Surrogate-model predictions

formula & system & theory & migration barrier [eV] \\
\hline
Ge & diffusion of interstitial Au, 1+ charge state & ML-HSE06 & 0.16 \\